Note: every value here is a machine-learned estimate of the named method's result; none was calculated or measured. Some random noise has been added.

The ML-predicted HSE06 number for the binding energy of the complex (neutral defects, positive = bound) of Ca on Si's site next to O on Si's site in zinc-blende SiGe (F-43m, an ordered alloy) is 2.6 eV.
Question: For a W–Fe defect pair (W(i)–Fe(i)) in diamond cubic elemental silicon, what is the pair binding energy for neutral defects (positive if bound) in ML-predicted HSE06? Answer: 1.5 eV.
The value we adopt for the ML-predicted HSE06 complex binding energy for neutral pair from neutral constituents (energy released on pairing) of the complex formed by chromium in an interstitial position and ruthenium in an interstitial position in zincblende SiGe (ordered alloy structure) is 1.1 eV.
For a complex of one vacancy and one C and three Bi on adjoining lattice sites in Ge, the total binding energy (neutral cluster relative to all its separate neutral parts, positive if bound) at the ML-predicted HSE06 level of theory is about 5.32 eV.
